Compound	Space group	Functional	Result
Fr6ScTl3In2O12	I41/a, #88	ML-r2SCAN	clamped-ion permittivity ε∞ computed with the r2SCAN functional 4.33
CuMg2GaSe4	I-42m, #121	ML-r2SCAN	electronic contribution to the dielectric constant 6.11
HfBi2Se6	R3, #146	ML-HSE06	electronic contribution to the dielectric constant 11.2
Cu2(OF)3Br	Fmmm, #69	ML-HSE06	electronic contribution to the dielectric constant 3.21